# Values estimated by a neural network for known or invented materials (not simulated directly)

Calculations on orthorhombic CeCa7N6 [Pbcn, No. 60] with ML-r²SCAN yield an average electron effective mass of 4 mₑ.
Calculations on orthorhombic SnSr2O4 [Cmce, No. 64] with ML-r²SCAN yield a G of 61 GPa.
Calculations on the junction between PbHfO3 and LaSc0.75Ga0.25O3 grown on LaAl0.5Ga0.5O3(001) with an ML model of a dielectric-dependent hybrid+SOC (remark: this method failed a lab check) yield a conduction band offset ΔEc (positive if lower in PbHfO3) of 2.4 eV.
Calculations on a cubic SrZrO3(100)/cubic TiC(100) junction with ML-r²SCAN+rVV10 (remark: this method failed a lab check) yield a work of separation of 2.0 J m⁻².
Calculations on a monoclinic Ir3Rh3Y2B4(201) slab [P2/m, No. 10] with ML-r²SCAN yield an E_vac − EF of 4.2 eV.
Calculations on BaHg2As2 [I41/amd] with ML-r²SCAN+rVV10 yield a static dielectric constant κ of 19.
Calculations on amorphous As19Sb12Te69 with ML-HSE (remark: a learned potential made the glass) yield an estimated electronic band gap ignoring tail states of 1.2 eV.
With ML-r²SCAN, we obtain for a trigonal K4BN2Cl(10-10) slab [P321, No. 150] (from the bulk band edges) an ionization potential (IP) of 2.0 eV.
With ML-r²SCAN+U and HSE06, we obtain for triclinic Nb2Sr2O5 [P-1, No. 2] a static dielectric constant κ of 16.
With ML-r²SCAN+rVV10 with HSE06 band edges, we obtain for a hexagonal Re(10-10) contact on orthorhombic GeSe(100) (remark: this method failed a lab check) a ΦBn of 0.4 eV.
With ML-r²SCAN+rVV10 with HSE06 band edges, we obtain for I4/mcm Mo5Si3(110) on Pbcn BiVO4(010) (remark: this method failed a lab check) a ΦBn of 0.4 eV.
With ML-HSE06+SOC, we obtain for the junction between MgS and Hg0.1875Zn0.375Mg0.4375S grown on InP(001) (remark: this method failed a lab check) a conduction band offset ΔEc (positive if lower in MgS) of -1.0 eV.